ML-DFT-r2SCAN gives MnPtZnAl (F-43m) a lowest plasmon energy ħω_pl of 16.9 eV.